Predictions of a model fitted to DFT for known or invented materials (not first-principles results).

Calculations on TaFeRhIr (space group I-4m2, #119) with ML-r²SCAN yield a predicted band gap Eg of 0.0 eV.
Calculations on a GaP1−xSbx (x = 0.625)/ZnxCd1−xS (x = 0.5) heterostructure, coherently strained to (110)-oriented GaAs with ML-HSE06 with spin–orbit coupling (remark: this method failed a lab check) yield a valence band offset of the first layer with respect to the second layer of 2.1 eV.
Calculations on Sr4UON4 (space group I4/m, #87) with ML-r2SCAN, without spin-orbit coupling, over all directions yield an electron band mass of 8 mₑ.
Calculations on Si–Nb–Ca–B–O glass (19.4 at.% Si, 7.5 at.% Nb, 4.1 at.% Ca, 3.1 at.% B and 66 at.% O) with ML-r2SCAN+rVV10 (remark: a learned potential made the glass) yield a Young's modulus (Y) of 58 GPa.
With ML-HSE06 with spin–orbit coupling, we obtain for a GaN/MgxZn1−xO (x = 0.375) heterostructure, coherently strained to (0001)-oriented Mg0.0625Zn0.9375O (remark: this method failed a lab check) a valence band offset of the first layer with respect to the second layer of 0.3 eV.
With ML-r2SCAN+rVV10, we obtain for amorphous Si64Li15B13Al8 oxide (remark: a learned potential made the glass) a Young's modulus (Y) of 62 GPa.
Calculations on a neutral Y-site vacancy in YScMg14 (space group Amm2, #38) (Y-rich conditions) with ML-r²SCAN yield a defect formation enthalpy ΔHf of 1.8 eV.
Calculations on EuSi2/Si (110) with ML-r2SCAN with HSE06 band edges (remark: this method failed a lab check) yield an n-type barrier height of 0.6 eV.
With ML-r2SCAN, quasi-harmonic to first order, we obtain for antiperovskite Y3AlC a r2SCAN-calculated average linear thermal expansivity at room temperature of 7 ×10⁻⁶ K⁻¹.
With ML-r2SCAN+rVV10, we obtain for NaMg2Cr6Te6Mo3Se3 (space group P63/mmc, #194) a ΔEf of -0.5 eV per atom.
With ML-r²SCAN, we obtain for the (100) facet of PbInO(AsO4) (space group C2/c, #15) (from the bulk band edges) an IP of 6.6 eV.
Calculations on the N interstitial in Cd4OS3 (space group Pmn21, #31) (at the chemical potential limit most favorable to the defect) with ML-r2SCAN with HSE06 band edges (remark: further charges may be stable) yield a ΔHf (EF = E_VBM + Eg/2) of 3.7 eV.